Machine-learning estimates, not calculations

[ML-estimated r2SCAN+rVV10] P-42_1m AgYTe2(001)/Fm-3m potassium hexachloroplatinate (100) interface: work of interfacial separation = 0.4 J/m^2
[ML-estimated r2SCAN+rVV10] P6_3/mmc hafnium(0001)/P-3m1 MgAl2C2(0001) interface (remark: this method failed a lab check: work of separation): work of interfacial separation = 2.3 J/m^2
[ML-estimated r2SCAN+rVV10] P63/mmc Co(0001) on Fm-3m ThSe(100): work of interfacial separation = 2.7 J/m^2
[ML-estimated r2SCAN+rVV10] P-6m2 tungsten mononitride (10-10)/P6_3/mmc InGaO3(11-20) interface (remark: this method failed a lab check: work of separation): work of interfacial separation = 1.4 J/m^2
[ML-estimated r2SCAN+rVV10] Pnma HfSi(110) on Fd-3m Si(110) (remark: this method failed a lab check: work of separation): work of interfacial separation = 2.6 J/m^2
[ML-estimated r2SCAN+rVV10] Fm-3m gold(111)/P-3m1 titanium ditelluride (0001) interface: work of interfacial separation = 0.8 J/m^2
[ML-estimated r2SCAN+rVV10] P6_3/mmc Ti2AlC(0001)/Pm-3m ScPd3(100) interface: work of interfacial separation = 4.6 J/m^2
[ML-estimated r2SCAN+rVV10] P6/mmm LaZn5(10-10)/P4/nmm zirconium silicon selenide (001) interface: work of interfacial separation = 1.2 J/m^2